Approximate values from a learned model for real and hypothetical materials (not simulated directly).

| formula | space group | system | method | result |
|---|---|---|---|---|
| Ca3WInAs5 | P-1, triclinic | at 300 kelvin | ML-DFT-r2SCAN | isotopically pure κ_ph 1.76 W/m·K |
| K4Pu2VCl13 | P-1, triclinic | at 300 kelvin | ML-r2SCAN+U+rVV10 | isotopically pure κ_ph 0.56 W/m·K |
| TmSc3O6 | I212121, orthorhombic | temperature: 300 | ML-DFT-r2SCAN | mean κ_lat at 300 K with no phonon–isotope scattering (r2SCAN phonon BTE) 10.1 W/m·K |
| RbK2VO4 | I-42m, tetragonal | - | ML-DFT-r2SCAN | mean κ_lat at 300 K with no phonon–isotope scattering (r2SCAN phonon BTE) 1.04 W/m·K |
| Ge3Pb3N4O6 | P42/n, tetragonal | - | ML-r2SCAN+rVV10 | mean κ_lat at 300 K with no phonon–isotope scattering (r2SCAN phonon BTE) 1.50 W/m·K |
| Ba4Mn3O10 | Cmce, orthorhombic | at 300 kelvin | ML-r2SCAN+U | isotopically pure κ_ph 3.09 W/m·K |
| Ni2GeO4 (nickel orthogermanate) | I41/amd, tetragonal | at 300 kelvin | ML-DFT-r2SCAN | isotopically pure κ_ph 30.6 W/m·K |
| La2RhPS6 | C2/m | temperature: 300 | ML-DFT-r2SCAN | mean κ_lat at 300 K with no phonon–isotope scattering (r2SCAN phonon BTE) 2.77 W/m·K |
| Rb2Mg2Sc3TeO10 | C2/c, monoclinic | temperature: 300 | ML-DFT-r2SCAN | mean κ_lat at 300 K with no phonon–isotope scattering (r2SCAN phonon BTE) 3.9 W/m·K |
| KVBi2S7 | P-1, triclinic | at 300 kelvin | ML-DFT-r2SCAN | isotopically pure κ_ph 0.61 W/m·K |
| BaMg(SO3)2 | Pnma, orthorhombic | temperature: 300 | ML-DFT-r2SCAN | mean κ_lat at 300 K with no phonon–isotope scattering (r2SCAN phonon BTE) 1.26 W/m·K |
| PdAs2O6 (palladium(II) metaarsenate) | Pmna, orthorhombic | - | ML-DFT-r2SCAN | mean κ_lat at 300 K with no phonon–isotope scattering (r2SCAN phonon BTE) 8.9 W/m·K |